Estimates for ideal, clean interfaces

Formula; Theory; Remark; Interfacial work of separation [J m-2]
film of CaAg(010) [Cmcm] on Li₃Sb(110) [Fm-3m]; estimated r2SCAN+rVV10; this method failed a lab check: work of separation; 0.96
film of NbN(10-10) [P-6m2] on Gd₂BiO₂(001) [I4/mmm]; estimated r2SCAN+rVV10; -; 2.89
film of LuNiSb(100) [F-43m] on KMgF₃(100) [Pm-3m]; estimated r2SCAN+rVV10; -; 0.63
I41/amd Mo2N(100) on Fm-3m Na2Te(111); estimated r2SCAN+rVV10; this method failed a lab check: work of separation; 0.6
film of Ba₃SnO(110) [Pm-3m] on TaP(103) [I4₁md]; estimated r2SCAN+rVV10; -; 1.15
film of InN(0001)A [P6₃mc] on Sr₂NI(0001) [R-3m]; estimated r2SCAN+rVV10; -; 0.54
Immm RbO(001) on P21/m TiS3(001); estimated r2SCAN+rVV10; -; 0.39
Al(001)–TaN-terminated Ta₂N(11−21) interface; estimated r2SCAN+rVV10; this method has passed no lab check, and failed one on pairs that react; 3.08
film of Re(0001) [P6₃/mmc] on ScPt(110) [Pm-3m]; estimated r2SCAN+rVV10; -; 3.46
film of BaBr₂(100) [Pnma] on CsAu(110) [Pm-3m]; estimated r2SCAN+rVV10; -; 0.34
I4/mcm W5Si3(101) on Cmc21 Si2N2O(100); estimated r2SCAN+rVV10; this method failed a lab check: work of separation; 3.11
film of NaYS₂(0001) [R-3m] on PbI₂(0001) [P6₃mc]; estimated r2SCAN+rVV10; -; 0.26
Ag(001)–rutile-type TiO₂(110) interface; estimated r2SCAN+rVV10; this method failed a lab check: a work of adhesion's change between two substrates; 1.07
film of RuAl(100) [Pm-3m] on ScSi(010) [Cmcm]; estimated r2SCAN+rVV10; -; 4.37
film of TaSe₃(001) [P2₁/m] on Pt₂Si(112) [I4/mmm]; estimated r2SCAN+rVV10; -; 1.05
film of Ti₂GaC(0001) [P6₃/mmc] on OsAl₂(001) [I4/mmm]; estimated r2SCAN+rVV10; this method failed a lab check: work of separation; 3.88
Pn-3m SiC2N4(100) on P2/c LuTaO4(11-1); estimated r2SCAN+rVV10; -; 0.97
film of Y₄C₅(010) [Pbam] on La₂O₂S(0001) [P-3m1]; estimated r2SCAN+rVV10; this method failed a lab check: work of separation; 1.52
film of In(101) [I4/mmm] on FeNi₃(111) [Pm-3m]; estimated r2SCAN+rVV10; -; 2.54
film of Cu(100) [Fm-3m] on Sb₂Te₂Se(0001) [R-3m]; estimated r2SCAN+rVV10; this method failed a lab check: work of separation; 1.02
V(110)–WSi-terminated W₅Si₃(110) interface; estimated r2SCAN+rVV10; this method has passed no lab check, and failed one on pairs that react; 5.37
film of VRh₃(110) [Pm-3m] on Ta₂C(01-11) [P-3m1]; estimated r2SCAN+rVV10; -; 4.34
film of YGe₃(010) [Cmcm] on CaS(100) [Fm-3m]; estimated r2SCAN+rVV10; this method failed a lab check: work of separation; 1.48
Fm-3m HfN(100) on P6/mmm ZrB2(10-11); estimated r2SCAN+rVV10; -; 2.65
film of GaSe(0001) [P-6m2] on GaS(0001) [P6₃/mmc]; estimated r2SCAN+rVV10; -; 0.27
film of ZrMo₂(111) [Fd-3m] on Ta₂Te₃(20-1) [C2/m]; estimated r2SCAN+rVV10; -; 1.79
film of Cu(100) [Fm-3m] on Gd₃NbO₇(010) [Cmcm]; estimated r2SCAN+rVV10; this method failed a lab check: work of separation; 0.89
Pnma Co2Si(100) on P42/mmc PtS(101); estimated r2SCAN+rVV10; this method failed a lab check: work of separation; 3.11
Fm-3m La(100) on Fm-3m InTe(110); estimated r2SCAN+rVV10; -; 2.06
P4/mmm NbIr(110) on P42/mnm MoO2(100); estimated r2SCAN+rVV10; -; 2.95
film of CuMnAs(001) [P4/nmm] on BN(110) [F-43m]; estimated r2SCAN+rVV10; this method failed a lab check: work of separation; 1.51
I-43m Pd16S7(110) on Fddd RuAl2(111); estimated r2SCAN+rVV10; this method failed a lab check: work of separation; 3.49